Values estimated by a neural network (not simulated directly):

Crystal	Space group	Method	Remark	Predicted min. direct gap [eV]
AcLa₂CrCoAuO₁₀	P3m1, No. 156	ML-r2SCAN+U	-	0.60
K₅SnAs₃	P2₁/c, No. 14	ML-DFT-HSE06	-	1.28
Ca₃ScBi₃	Cmce, No. 64	ML-r2SCAN+rVV10	-	0.92
AgAuF4	P21	ML-DFT-HSE06	-	2.90
zinc dihydroxide (Zn(OH)₂)	Cm, No. 8	ML-DFT-HSE06	-	4.76
Sm(SeO3)Br	Pnma	ML-DFT-HSE06	4f levels left out	5.65
LiGaSi	F-43m	ML-DFT-HSE06	-	1.73
C₂H₄LiO₅As	P2₁/c, No. 14	ML-DFT-HSE06	-	6.74
Na₃GdBr₆	C2, No. 5	ML-DFT-HSE06	-	5.35
Cu(ClO₄)₂	P2₁/c, No. 14	ML-DFT-r2SCAN	-	1.13
CaMn₃Cl₈	R3̄m, No. 166	ML-DFT-HSE06	-	5.11
PtP₄F₁₂	I4̄3m, No. 217	ML-r2SCAN+rVV10	-	5.53
NaTaN2	I-42d	ML-DFT-r2SCAN	-	3.25
CuPuO₂	P2₁/m, No. 11	ML-DFT-r2SCAN	-	0.51
K₂SrFe₆O₁₁	P4bm, No. 100	ML-r2SCAN+U	-	2.99
VFeRhF10	R3	ML-r2SCAN+U+rVV10	-	0.81
ilmenite-type potassium metaantimonate	-	ML-HSE06+D3	-	4.96
Fr₂NaAsO₄	P2₁/m, No. 11	ML-DFT-r2SCAN	-	4.06
LiBiCr₂O₈	I4̄m2, No. 119	ML-DFT-r2SCAN	-	2.41
MgBeAl₄Si₂N₈	P1, No. 1	ML-DFT-r2SCAN	-	5.13
Rb5NaO2Cl2	P42/m	ML-r2SCAN+rVV10	-	1.45
Cs3CeBr6	P21/c	ML-r2SCAN+U	-	2.41
LiBaP3O9	P212121	ML-DFT-HSE06	-	7.67
Li₂PtS₃	C2/m, No. 12	ML-r2SCAN+rVV10	-	1.63